Estimates, from a fitted model

ML-estimated electrical resistivity [μΩ·cm]:
MgTeTi, 150
Cu4P2C (P-62m), 65
VAuO2, 18.9
Cu0.4Ir0.6, 15.2
Li2BaMn2N2, 491
PrVSb3, 101
Mn2Zn2Dy (I4/mmm), 58
Cr2NiTe4, 474
LuGa (Fm-3m), 68
Tb2Mg17, 25.9
Co6P6Ir5, 93
GeMo2, 88
AgC6, 13.7
Ta0.65Ti0.35B (Pnma), 20.8
MgB1.6S0.4 (P6/mmm), 23.8
Ce3In0.95Sc0.05O0.87, 73
VB2Al2, 36.6
Ti4AlC3, 34.1
La3Al2.92Ni2Br1.7Cl0.3, 106
NdAl1.3Si0.7 (I41/amd), 64
Pr2Ge6O3, 120
Fe2GeC, 105
Re6.79Ni0.21Nb3, 91
YGa4Cr, 57